Formula, Symmetry, System, Functional, Energy of oxygen adsorption with the Heyd–Scuseria–Ernzerhof (HSE06) functional [eV]
tetragonal MnSi₂, I4/mmm, (001) facet, an ML model of the study of adsorption in HSE06 (starting from r2SCAN's structures), -0.40